Machine-learning estimates, not calculations

| formula | space group | case | functional | result |
|---|---|---|---|---|
| sapphire (aluminum(III) oxide) | - | niobium substituting for aluminum adjacent to zirconium substituting for aluminum (NbAl–ZrAl) | ML-estimated HSE06 | Eb ((Nb_Al-Zr_Al)[−] formed from Nb_Al[−] + Zr_Al[0], positive if bound) 1.69 eV |
| α-quartz silicon(IV) oxide | P3₂21 | arsenic substituting for silicon adjacent to lithium substituting for silicon (AsSi–LiSi) | ML-estimated HSE06 | Eb ((As_Si-Li_Si)[−] formed from As_Si[+] + Li_Si[2−], positive if bound) 2.68 eV |
| calcium difluoride | Fm3̄m | beryllium substituting for calcium adjacent to a vacancy on the calcium sublattice (BeCa–VCa) | ML-estimated HSE06 | Eb ((Be_Ca-V_Ca)[4−] formed from Be_Ca[2−] + V_Ca[2−], positive if bound) -0.98 eV |
| zinc-blende boron monoarsenide | - | beryllium substituting for boron adjacent to tantalum substituting for boron (BeB–TaB) | ML-estimated HSE06 | Eb (neutral defects, positive if bound) 1.85 eV |
| m-zirconium(IV) oxide | - | chromium interstitial adjacent to a potassium interstitial (Crᵢ–Kᵢ) | ML-estimated HSE06 | Eb ((Crᵢ-Kᵢ)[0] formed from Crᵢ[−] + Kᵢ[+], positive if bound) 0.45 eV |
| rock-salt magnesium monoxide | - | nitrogen substituting for oxygen adjacent to a fluorine interstitial (N_O–Fᵢ) | ML-estimated HSE06 | Eb ((N_O-Fᵢ)[0] formed from N_O[0] + Fᵢ[0], positive if bound) 1.64 eV |
| beta-gallium sesquioxide | - | beryllium substituting for gallium adjacent to a sodium interstitial (Be_Ga–Naᵢ) | ML-predicted HSE06 | Eb ((Be_Ga-Naᵢ)[0] formed from Be_Ga[−] + Naᵢ[+], positive if bound) 1.05 eV |
| ferroelectric orthorhombic hafnium(IV) oxide | - | lanthanum substituting for hafnium adjacent to selenium substituting for oxygen (LaHf–SeO) | ML-estimated HSE06 | Eb ((La_Hf-Se_O)[5+] formed from La_Hf[+] + Se_O[4+], positive if bound) 1.78 eV |
| rutile SnO2 | P42/mnm | As on O's site next to Nb on Sn's site | ML-predicted HSE06 | Eb ((As_O-Nb_Sn)[2+] formed from As_O[+] + Nb_Sn[+], positive if bound) 0.12 eV |
| diamond cubic elemental silicon | Fd3̄m | aluminum substitutional adjacent to a nitrogen interstitial (Al_Si–Nᵢ) | surrogate HSE06 | Eb ((Al_Si-Nᵢ)[0] formed from Al_Si[−] + Nᵢ[+], positive if bound) 1.15 eV |
| HfZrO4 | Pc | Li on Zr's site next to Mg on Hf's site, an ordered alloy | surrogate HSE06 | Eb ((Li_Zr-Mg_Hf)[0] formed from Li_Zr[0] + Mg_Hf[0], positive if bound) 1.53 eV |
| cubic diamond (carbon) | - | nitrogen substitutional adjacent to a tellurium substitutional (NC–TeC) | estimated HSE06 | Eb (neutral defects, positive if bound) 2.58 eV |